Machine-learning estimates, not calculations

ML-estimated HSE06 run on hafnium(IV) oxide (Pca2₁), C_O–Coᵢ finished: pair binding energy (Fermi energy at the conduction band edge, > 0 is attractive) = 0.07 eV
surrogate HSE06 run on 4H-carborundum (P6₃mc), Ag_C–Si_C finished: pair binding energy (Fermi energy at the conduction band edge, > 0 is attractive) = -0.04 eV
ML-estimated HSE06 run on theta-Al2O3 (C2/m), Ti on Al's site next to interstitial K finished: pair binding energy (Ti_Al⁻ + Kᵢ⁺ -> (Ti_Al–Kᵢ)⁰, > 0 is attractive) = 1.07 eV
estimated HSE06 run on low quartz (silicon(IV) oxide), Ga_Si–Sn_Si finished: pair binding energy (Fermi energy at mid-gap, > 0 is attractive) = -0.05 eV
ML-HSE06 run on elemental silicon, Feᵢ–Nᵢ finished: pair binding energy (Feᵢ⁺ + Nᵢ⁰ -> (Feᵢ–Nᵢ)⁺, > 0 is attractive) = 1.27 eV